{"formula": "IrOSi", "sg": "C2/m, monoclinic", "xc": "ML-r2SCAN meta-GGA", "electron band mass [m_e]": 0.83}
{"formula": "Rh3Be on top of a-Al2O3", "xc": "ML-r2SCAN meta-GGA", "remark": "a learned potential made the glass", "unrelaxed W_sep [J m⁻²]": 1.78}
{"formula": "Cd2PtRhSc2Ti2", "sg": "Pmma, orthorhombic", "xc": "ML-r2SCAN meta-GGA", "electron-phonon resistivity at 300 K [μΩ cm]": 74}
{"formula": "ordered Ga0.5Al0.5P", "sg": "R3m, rhombohedral", "case": "Al–Ga exchange defect, charge: 0", "xc": "ML-r2SCAN meta-GGA", "total energy change on exchanging the positions of two nearby atoms [eV]": -0.04}
{"formula": "Al9Rh2", "sg": "P21/c, monoclinic", "xc": "ML-r2SCAN, quasi-harmonic to first order", "mean linear thermal expansion coefficient at room temperature from r2SCAN [ppm/K]": 10.2}
{"formula": "ReO3/AlAs(001) interface", "xc": "ML-r2SCAN with HSE06 band edges", "remark": "this method failed a lab check", "barrier height Φ_Bn [eV]": 1.47}
{"formula": "Ga3In2O7", "sg": "P-1, triclinic", "xc": "ML-r2SCAN meta-GGA", "enthalpy of formation [eV atom⁻¹]": -1.88}
{"formula": "AgCuInGaTe4", "sg": "I-4", "case": "N on Te's site", "xc": "ML-HSE06 hybrid DFT", "remark": "further charges may be stable", "(0/1−) acceptor level above the valence band [eV]": 0.03}